Estimates from a network trained on simulations:

[ML-r2SCAN+U] K2Ni3F8 (C2/m): G-modulus = 18.2 GPa
[ML-DFT (r2SCAN)] Zr4RhIr (No. 97): G-modulus = 27.2 GPa
[ML-DFT (r2SCAN)] Ta3Zn (No. 223): G-modulus = 64 GPa
[ML-r2SCAN+U] Ba2YWO6 (No. 188): G-modulus = 59 GPa